A fitted model's guesses (not first-principles results)

When intermetallic Ca2MgAg5 (102) [I4/mmm] is calculated with an ML model of the study of adsorption in HSE06 (starting from r2SCAN's structures), the sulfur adsorption energy calculated with the HSE06 hybrid functional is -2.11 eV.

When IrGe on Ge(001) is calculated with ML-r2SCAN with HSE06 band edges (remark: this method failed a lab check), the n-SBH is 0.69 eV.

When TiAl(101) on CaWO4(001) (scheelite structure) is calculated with ML-r2SCAN+rVV10 (remark: this method failed a lab check), the separation work is 1.38 J/m².

We ran ML-DFT (r2SCAN) on V(N)^{×} in Sc3GeN [Pm-3m] (μ_N at the N-rich limit) and found that its defect formation enthalpy ΔHf is 4.45 eV.